Learned estimates of DFT results for possibly hypothetical materials (not simulated directly).

We ran ML-r2SCAN on monoclinic Sr3In2Ge4 in C2/m and found that its estimated band gap is 0.00 eV. When CuAu(101)/TiC(001) is calculated with ML-r2SCAN+rVV10 (remark: this method failed a lab check), the interfacial work of separation is 2.13 J/m². When K3In2Te4 in P-1 is calculated with ML-r2SCAN, the estimated band gap is 1.60 eV. We ran ML-r2SCAN+rVV10 on the (021) surface of Sr2Sc3O6 in C2/m and found that its γ_surf is 1.00 J/m². When silicon phosphorus zinc tantalum oxide glass (Si$_{0.76}$P$_{0.15}$Zn$_{0.05}$Ta$_{0.04}$O$_{2.045}$) is calculated with ML-r2SCAN with HSE06's shift (remark: a learned potential made the glass; this method failed a lab check), the estimated Tauc-plot optical bandgap is 6.19 eV. We ran ML-r2SCAN+rVV10 on monoclinic Sr2GaGeAs in P2_1/m and found that its G-modulus is 21.9 GPa. When a substitutional F impurity at the O site (FO) in monoclinic Ba2Sc2(B2O5)(BO3)2 in C2/c (under the most favorable growth conditions for the defect) is calculated with ML-r2SCAN with HSE06 band edges (remark: further charges may be stable), the formation energy (E_F = E_g/2) is 0.02 eV. When the (211) tetragonal ZrTi2Nb surface in P4/mmm is calculated with an ML model of the study of adsorption in HSE06 (starting from r2SCAN+rVV10's structures), the ΔE_ads(CO) at the HSE06 level is -3.64 eV. We ran ML-r2SCAN on a film of HfGe2 on Si(111), with P segregated at the interface and found that its interface energy is 0.57 J/m². When the (001) monoclinic Ca3Ta2O8 surface in C2/c (from the bulk band edges) is calculated with ML-r2SCAN, the ionization energy is 6.72 eV. When BiAl0.25Sc0.75O3/LaAl0.75Sc0.25O3 on KSbO3(001) is calculated with an ML model of a dielectric-dependent hybrid + spin-orbit coupling (remark: this method failed a lab check), the conduction band lineup (second layer measured from the first layer) is 1.54 eV. When a crystalline Ti3IrN4/a-Al2O3 gate stack, with 2 O/nm² at the interface is calculated with ML-r2SCAN (remark: a learned potential made the glass; this method failed a lab check), the eWF is 4.36 eV. When rhombohedral Cs4Y3NpS8 in R-3m is calculated with ML-r2SCAN, the electronic dielectric permittivity ε_el (r2SCAN meta-GGA) is 5.03. We ran ML-r2SCAN+U on monoclinic Ta3As(PO4)6 in C2/m and found that its G-modulus is 37.7 GPa. When KFeMo2O8 in P-3m1 is calculated with ML-HSE06, the electronic dielectric constant is 3.24. We ran ML-r2SCAN with HSE06 band edges on a film of NiAs on ZnO(000-1) (remark: this method failed a lab check) and found that its n-SBH is 0.47 eV. When monoclinic Cr2Co16PtW in Pm is calculated with ML-r2SCAN, the estimated band gap is 0.00 eV. When rhombohedral SiTaTe2 in R-3m is calculated with ML-r2SCAN, the bulk modulus B is 32.4 GPa. When orthorhombic Sc2HfS5 in Pnma is calculated with ML-r2SCAN, the electronic dielectric constant is 9.1. When Pmn21 Ag3PS4(010) on Im-3m V(111) is calculated with ML-r2SCAN+rVV10 (remark: this method failed a lab check), the interfacial work of separation is 3.62 J/m². When Ba vacancy in Ba4Ta2O9 in P321 (in the growth that favours it most) is calculated with ML-r2SCAN with HSE06 band edges (remark: further charges may be stable), the formation energy (E_F = E_g/2) is 0.19 eV. We ran ML-r2SCAN on orthorhombic K2Sc3Sn6Au3 in Imm2 and found that its bulk modulus B is 51.5 GPa. We ran ML-r2SCAN on the (10-1) triclinic HgVO3 surface in P1 and found that its γ_surf is 0.36 J/m². When hexagonal MoP(10-10) on top of cubic SrSe(100) is calculated with ML-r2SCAN+rVV10 with HSE06 band edges (remark: this method failed a lab check), the n-SBH is 1.98 eV. We ran ML-r2SCAN+rVV10 on a neutral P vacancy in RaSr2(PO4)2 in R3m (P-rich) and found that its defect formation enthalpy ΔH_f is 12.54 eV. When monoclinic Zn3Mn2Si4O14 in C2/c is calculated with ML-r2SCAN+U (remark: without LO-TO splitting), the highest phonon wavenumber at q = 0 (without LO–TO splitting) is 1097 1/cm. We ran ML-r2SCAN on monoclinic SiAl2O3H3 in P2/c and found that its bulk modulus B is 39.4 GPa. When P6/mmm HfB2(0001) on P4/nmm NaMgAs(001), fit 2 is calculated with ML-r2SCAN+rVV10 with HSE06 band edges (remark: this method failed a lab check), the n-SBH is 0.94 eV. We ran ML-HSE06 on a learned potential's paths on Zn hopping between interstitial positions in orthorhombic Zn3WN4 in Pmn2_1 (ion charge: 2, path: the easiest) and found that its migration energy barrier is 0.27 eV. We ran ML-r2SCAN+rVV10 on a neutral Se vacancy (VSe) in rhombohedral RbSbTeSe in R3m (Se-rich) and found that its defect formation enthalpy ΔH_f is 2.30 eV. When non-crystalline (La2O3)0.361(SiO2)0.639 is calculated with an ML model of a learned potential, the dens. is 4.70 g/cc. When orthorhombic NiGe(101) on top of monoclinic Cu2SiSe3(010) is calculated with ML-r2SCAN+rVV10 with HSE06 band edges (remark: this method failed a lab check), the n-SBH is 0.70 eV.